Machine-learning estimates, not calculations

InGaZnO4 in P2/m, Ca on Ga's site next to Hf on Ga's site, an ordered alloy by ML-estimated DFT-HSE06 → pair binding energy for neutral defects (> 0 is attractive) 2.98 eV
2H-aluminum nitride, Al-site Mg next to Al-site Sc by ML-predicted DFT-HSE06 → pair binding energy for n-type limit, E_F = E_c (> 0 is attractive) 0 eV
o-hafnium dioxide in Pca21, Hf-site Ca next to O-site I by estimated DFT-HSE06 (remark: shallow levels aren't counted) → (1-/1+) CTL above the VBM 1.61 eV
h-boron nitride in P63/mmc, B-site In next to N-site O by surrogate DFT-HSE06 → pair binding energy for neutral defects (> 0 is attractive) 3.07 eV
monoclinic zirconium oxide, N–vacancy pair moving on the O sublattice, q=+3 by estimated DFT-HSE06 → migration barrier 1.91 eV
Y3Al5O12 in Ia-3d, Mo migration by the interstitial mechanism, garnet, charge +4 by estimated DFT-r2SCAN → migration barrier 1.62 eV
tetragonal strontium titanium oxide, Ti-site Al next to O-site S by ML-DFT-HSE06 (remark: shallow levels aren't counted) → (5+/6+) CTL below the CBM 3.03 eV
anatase (titania), Ti-site Mn next to Ti-site Si by surrogate DFT-HSE06 → pair binding energy for (Mn_Ti-Si_Ti)′ formed from Mn_Ti′ + Si_Ti× (> 0 is attractive) 0.07 eV
cubic carbon in Fd-3m, substitutional S dopant next to Cl at an interstitial site by ML-estimated DFT-HSE06 (remark: shallow levels aren't counted) → (0/1+) CTL above the VBM 3.41 eV
4H-silicon carbide, Cu diffusing interstitially, q=0 by ML-estimated DFT-HSE06 → migration barrier 1.16 eV
ceria (cerium(IV) oxide) in Fm-3m, Ce-site Al next to Ce-site Sb by ML-DFT-HSE06 → pair binding energy for (Al_Ce-Sb_Ce)′′ formed from Al_Ce′ + Sb_Ce′ (> 0 is attractive) 0.23 eV
corundum (aluminium oxide), O-site N next to Al-site Sr by ML-DFT-HSE06 (remark: shallow levels aren't counted) → (2+/3+) CTL above the VBM 0.59 eV
Si2N2O in Cmc21, B on Si's site next to O on N's site by ML-DFT-HSE06 (remark: shallow levels aren't counted) → (2-/0) CTL above the VBM 6 eV
β-Si3N4 in P63/m, B on Si's site next to Lu on Si's site by ML-estimated DFT-HSE06 (remark: shallow levels aren't counted) → (1-/0) CTL above the VBM 1.16 eV
rutile stannic oxide, O-site S next to Sn-site W by surrogate DFT-HSE06 → pair binding energy for (S_O-W_Sn)•••••• formed from S_O•••• + W_Sn•• (> 0 is attractive) -1.92 eV
zincblende gallium(III) arsenide in F-43m, antisite As on the Ga sublattice next to Li at an interstitial site by ML-DFT-HSE06 (remark: shallow levels aren't counted) → (1-/1+) CTL above the VBM 1.32 eV
monoclinic HZO in Pc, Zr-site Be next to antisite O on the Zr sublattice, modeled as an ordered alloy by surrogate DFT-HSE06 → pair binding energy for (Be_Zr-O_Zr)′′′′′′ formed from Be_Zr′′ + O_Zr′′′′ (> 0 is attractive) -0.26 eV
diamond-cubic germanium in Fd-3m, substitutional Si dopant next to a substitutional Zn dopant by estimated DFT-HSE06 → pair binding energy for E_F = E_v + E_g/2 (> 0 is attractive) -0.05 eV
zincblende zinc telluride, Zn-site Si next to Zn-site Zr by surrogate DFT-HSE06 → pair binding energy for (Si_Zn-Zr_Zn)•••• formed from Si_Zn•• + Zr_Zn•• (> 0 is attractive) -1.1 eV
β-gallia, Re–vacancy pair moving on the Ga sublattice, q=-1 by ML-DFT-HSE06 → migration barrier 3.04 eV
2H-molybdenum(IV) sulfide in P63/mmc, S-site P next to Mo-site Y by ML-estimated DFT-HSE06 (remark: shallow levels aren't counted) → (3-/2-) CTL above the VBM 1.13 eV
zinc-blende GaP in F-43m, Mg on Ga's site next to Nb on Ga's site by ML-predicted DFT-HSE06 (remark: shallow levels aren't counted) → (1-/0) CTL below the CBM 0.79 eV
alpha-stannous oxide, Sn-site Nb next to an O monovacancy by ML-DFT-HSE06 → pair binding energy for neutral defects (> 0 is attractive) 0.05 eV
zincblende indium(III) phosphide, Cr diffusing interstitially, q=+3 by ML-estimated DFT-r2SCAN → migration barrier 1.46 eV